AlSi₆ (C2/c, No. 15), (110) slab by ML-r²SCAN → work function φ 4.7 eV
SrCu5Si7 (Imm2), (011) surface by ML-r²SCAN → surface energy per unit area 0.9 J/m2
HoTe₃Pd₂S₂ (C2/m, No. 12) by ML-r²SCAN → orientation-averaged linear expansion coefficient α(300 K) 13 ppm/°C
Hf2Mn4Si3C3 (C2/c) by ML-r²SCAN → plasma frequency 1.8 eV
LaRh₅As₂ (Immm, No. 71) by ML-r²SCAN → bulk modulus 175 GPa
PrPdTe₂ (P4/nmm, No. 129) by ML-r2SCAN+rVV10 (remark: 4f levels left out) → predicted energy gap 0.0 eV
NH₄YI₄ (P2/c, No. 13) by ML-r²SCAN → ΔHf -1.0 eV atom⁻¹
Pt₂Au₃ (P3̄m1, No. 164), (0001) slab by ML-r²SCAN → surface energy per unit area 1.0 J/m2
Mo5Si3 on AlN(0001) by ML-r2SCAN with HSE06 band edges (remark: this method failed a lab check) → Schottky barrier Φn 2.4 eV
Nb3Ir on Ge(111) by ML-r²SCAN → interface energy per unit area 0.7 J/m2
K2NaAs (P21/m) by ML-r2SCAN+rVV10 → hole mass 2.8 m_e
amorphous Se₀.₄₁Ge₀.₃₄As₀.₂₅ by ML-r²SCAN (remark: a learned potential made the glass) → static k value 15
NaLiTi₄Sb₃P₃ (Imm2, No. 44) by ML-r2SCAN, quasi-harmonic to first order → mean linear thermal expansion coefficient at room temperature from r2SCAN 14 ppm/°C
amorphous As36S17Se47 by an ML model of a learned potential → volumetric mass density 3.9 g/cm3
amorphous Si₀.₅₉Li₀.₂₅Al₀.₁₆O₁.₅₄ by ML-r2SCAN with HSE06's shift (remark: a learned potential made the glass; this method failed a lab check) → predicted optical band gap (Tauc) 6.8 eV
Ca₂La₂ZnGe₃O₁₂ (P2₁/c, No. 14) by ML-r²SCAN → CBM effective mass 0.5 m_e
Zr₂Pd₁₃ (P1̄, No. 2), (112̄) slab by ML-r²SCAN → adsorption energy E_ads of H at the r2SCAN level -0.7 eV
CdInSbTe (R3m, No. 160), samarium dopant on a cadmium site, in the growth that favours it most by ML-r2SCAN+rVV10 with HSE06 band edges (remark: further charges may be stable) → energy of defect formation with the Fermi level at the gap centre 1.4 eV
AgMg(110) on MgF2(101) (rutile structure) by ML-r2SCAN+rVV10 with HSE06 band edges → Schottky barrier Φn 2.3 eV
NiAl(110) on KMgF3(110) (cubic perovskite structure) by ML-r2SCAN+rVV10 (remark: this method failed a lab check) → W_sep 0.6 J/m2
GeCr2Se5 (P2/m) by ML-r2SCAN+rVV10 → bulk modulus 41 GPa
Tl(0001)/ZnAl₂O₄(001) interface by ML-r2SCAN+rVV10 with HSE06 band edges → Schottky barrier Φn 2.1 eV
BaRa₂B₂O₆ (F4̄3m, No. 216) by ML-r2SCAN+rVV10 → bulk modulus 70 GPa
IrGaGe (F-43m), (331) surface by ML-r²SCAN → work function φ 4.6 eV
Zr₆Zn₇Al₁₆ (Fm3̄m, No. 225), neutral vacancy on the zirconium sublattice, Zr-rich by ML-r²SCAN → formation energy E_f 2.4 eV
CaAcGaO₄ (P2₁2₁2₁, No. 19), (011) slab by ML-r²SCAN → ionization potential 5.1 eV
W(110)/SrO(110) interface by ML-r2SCAN+rVV10 with HSE06 band edges → Schottky barrier Φn 0.8 eV
I4/mcm Ta₂B(101)/Pmc2₁ AlInN₂(100) [wurtzite (11-20)] interface, coincidence cell 2 by ML-r2SCAN+rVV10 (remark: this method failed a lab check) → W_sep 3.3 J/m2
Hf₃Hg₂B₅ (P6₄22, No. 181) by ML-r2SCAN, quasi-harmonic to first order → mean linear thermal expansion coefficient at room temperature from r2SCAN 8 ppm/°C
VRu₈Pt₁₉ (P3m1, No. 156), (0001) slab by ML-RPBE → RPBE-calculated nitrogen adsorption energy ΔE_N* 1.0 eV
Mg₀.₀₆₂₅Zn₀.₉₃₇₅Te/Ga₀.₈₁₂₅Al₀.₁₈₇₅Sb interface grown on InP₀.₅Sb₀.₅(110) by ML-HSE06 + SOC (remark: this method failed a lab check) → band offset VBM(Zn₀.₉₃₇₅Mg₀.₀₆₂₅Te) − VBM(Al₀.₁₈₇₅Ga₀.₈₁₂₅Sb) -0.8 eV
HgCd₃Se₄ (P4̄3m, No. 215), sodium dopant on a mercury site by ML-r2SCAN+rVV10 with HSE06 band edges (remark: further charges may be stable) → (0/-) defect level above the top of the valence band 0.0 eV